* PdCoO2/CdS(0001) stack: ML-r2SCAN with HSE06 band edges (remark: this method failed a lab check) hole barrier 1.5 eV
* CoGa3/AlGaN2(0001) stack: ML-r2SCAN with HSE06 band edges (remark: this method failed a lab check) hole barrier 2.5 eV
* CuGa2/α-Ga2O3(0001) stack: ML-r2SCAN with HSE06 band edges (remark: this method failed a lab check) hole barrier 3.6 eV
* Zr2Si/InP(001) stack: ML-r2SCAN with HSE06 band edges (remark: this method failed a lab check) hole barrier 1.0 eV
* CaGe/BeTe(001) stack: ML-r2SCAN with HSE06 band edges (remark: this method failed a lab check) hole barrier 1.2 eV
* Sc5Si3/4H-SiC(000-1) stack: ML-r2SCAN with HSE06 band edges (remark: this method failed a lab check) hole barrier 1.9 eV
* IrSn/InAs(001) stack: ML-r2SCAN with HSE06 band edges (remark: this method failed a lab check) hole barrier 0.6 eV
* PtSn/Si(110) stack, with B segregated at the interface: ML-r2SCAN with HSE06 band edges (remark: this method failed a lab check) hole barrier 0.3 eV
* IrTe2/CdTe(001) stack: ML-r2SCAN with HSE06 band edges (remark: this method failed a lab check) hole barrier 0.6 eV
* CaAl2/SiGe(001) stack: ML-r2SCAN with HSE06 band edges (remark: this method failed a lab check) hole barrier 0.6 eV
* YIr2/Si(110) stack, with Ca segregated at the interface: ML-r2SCAN with HSE06 band edges (remark: this method failed a lab check) hole barrier 0.6 eV
* Co2P/AlGaN2(0001) stack: ML-r2SCAN with HSE06 band edges (remark: this method failed a lab check) hole barrier 2.6 eV
* La5Si3/3C-SiC(001) stack: ML-r2SCAN with HSE06 band edges (remark: this method failed a lab check) hole barrier 1.8 eV
* ScGa3/SiGe(110) stack: ML-r2SCAN with HSE06 band edges (remark: this method failed a lab check) hole barrier 0.4 eV
* YNi3/4H-SiC(0001) stack: ML-r2SCAN with HSE06 band edges (remark: this method failed a lab check) hole barrier 1.7 eV
* YGa/InGaP2(001) stack: ML-r2SCAN with HSE06 band edges (remark: this method failed a lab check) hole barrier 1.2 eV
* NbRh/O-terminated diamond(111) stack: ML-r2SCAN with HSE06 band edges (remark: this method failed a lab check) hole barrier 1.7 eV
* Y2C/AlGaSb2(110) stack: ML-r2SCAN with HSE06 band edges (remark: this method failed a lab check) hole barrier 0.6 eV
* Hf5Si3/O-terminated diamond(001) stack: ML-r2SCAN with HSE06 band edges (remark: this method failed a lab check) hole barrier 2.2 eV
* HfRh3 on GaN(000-1): ML-r2SCAN with HSE06 band edges (remark: this method failed a lab check) hole barrier 2.0 eV
* TiSb2/Ga2AsP(001) stack: ML-r2SCAN with HSE06 band edges (remark: this method failed a lab check) hole barrier 0.8 eV
* Ni5Ga3/Si(001) stack, with Al segregated at the interface: ML-r2SCAN with HSE06 band edges (remark: this method failed a lab check) hole barrier 0.6 eV
* HfPd3 on AlN(10-10): ML-r2SCAN with HSE06 band edges (remark: this method failed a lab check) hole barrier 2.9 eV
* TaS2/GaP(001) stack: ML-r2SCAN with HSE06 band edges (remark: this method failed a lab check) hole barrier 1.0 eV